Neural-network predictions for known or invented materials

We ran ML-DD-RSH-CAM on Na on the Sr site (NaSr) in orthorhombic F4NiSr (space group Pnma, No. 62) (remark: further charges may be stable) and found that its acceptor ionization energy (0/-) is 3.05 eV.
When Bi in W at 900 K is calculated with ML-r2SCAN meta-GGA, the ΔG_seg at grain boundaries is -2.30 eV.
We ran ML-r2SCAN+rVV10 on non-crystalline S0.62La0.32Te0.06 (remark: a learned potential made the glass) and found that its formation energy is -1.75 eV per atom.
We ran ML-r2SCAN+rVV10 on the (102) surface of Sr2Li2Zn2SnRh (space group P21) and found that its WF is 2.99 eV.